These notes report only estimates from a machine-learned model of what the named methods would give, not calculations or measurements. Some random noise has been added.

Note that the ML-predicted HSE06 total neutral-cluster binding energy for a complex of one vacancy and four Te on adjoining lattice sites in germanium is about 8.92 eV.
Within ML-predicted HSE06, the interstitial trapping energy for the complex formed when N at an interstitial site joins the vacancy-dopant cluster Al3V in germanium (remark: all defects neutral) comes to 5.80 eV.
Property: pair binding strength (energy by which the neutral pair lies below its separate neutral constituents); system: a substitutional Br atom directly beside W on the Ge sublattice in Ge; ML-predicted HSE06 value: 1.7 eV.
With ML-predicted HSE06, the binding energy (separated minus paired, all defects neutral) for the Ru_i defect directly beside one Ag atom in place of a host Si atom in SiGe, ordered as zinc blende (the real alloy is random) is 1.9 eV.
